Neural-network predictions for possibly hypothetical materials (not simulated directly).

ML-r2SCAN with HSE06 band edges gives the hydrogen interstitial in titanite (calcium titanium silicate) (C2/c) (optimal growth conditions for forming the defect) (remark: further charges may be stable) a formation energy with Fermi level in mid gap of -0.24 eV.
an ML model of a dielectric-dependent hybrid+SOC predicts that Sr0.5Pb0.5ZrO3/Ba0.5Sr0.5ZrO3 on PbHfO3(001) (remark: this method failed a lab check) has a hole barrier from the first layer into the second of 1.26 eV.
ML-r2SCAN meta-GGA gives TlTeI3 (P1) an electron effective mass of 0.73 m_e.
ML-r2SCAN+rVV10 gives Al2Zn6GaSb3Se6 (C2) (temperature: 300) a mean lattice thermal conductivity with one isotope of each element at 300 K by the Boltzmann equation in r2SCAN of 9.0 W/(m K).
ML-r2SCAN meta-GGA gives V2Ir9Zn (P4/mmm) a plasma frequency of 4.72 eV.
ML-HSE06 hybrid DFT gives yttrium hydroxide (P6_3/m) a predicted band gap of 5.47 eV.
ML-HSE06+SOC gives In0.25Al0.125Ga0.625As/In0.875Ga0.125As on In0.25Al0.75As(001) (remark: this method failed a lab check) a hole barrier from the first layer into the second of -0.25 eV.
ML-r2SCAN with HSE06 band edges predicts that Mn on Hf's site in CaHfS3 (Pnma) (in the growth that favours it most) (remark: further charges may be stable) has a formation energy with Fermi level in mid gap of 0.58 eV.
ML-r2SCAN+rVV10 gives the cubic NiMnSb(110)/Td-TaIrTe4(001) interface (remark: this method failed a lab check) a work of separation of 0.74 J/m².
ML-DFT (PBEsol) predicts that a (112) slab of NiSi2Tb3 (Pnma) has a work function of 3.47 eV.
ML-HSE06+SOC predicts that the Si1−xGex (x = 0.1875)/Ge interface, coherently strained to (110)-oriented GaAs0.75Sb0.25 (remark: this method failed a lab check) has a hole barrier from the first layer into the second of -0.45 eV.
ML-r2SCAN+rVV10 gives the (10-13) surface of HgTe (P6422) a surface energy of 0.30 J/m2.
ML-r2SCAN meta-GGA predicts that amorphous Hf67Al21Mg12 oxynitride with 30% N (remark: a learned potential made the glass) has a static dielectric constant of 18.9.
ML-r2SCAN meta-GGA predicts that a (0001) slab of Mo2O36SSc18 (P-3) (from the bulk band edges) has an ionization potential of 7.07 eV.
ML-r2SCAN with HSE06 band edges gives the AlGaN2(0001)/ZrOs2 interface (remark: this method failed a lab check) an electron barrier of 1.02 eV.
ML-r2SCAN+rVV10 predicts that a (112) slab of NaTe2 (Pnnm) has a work function of 4.55 eV.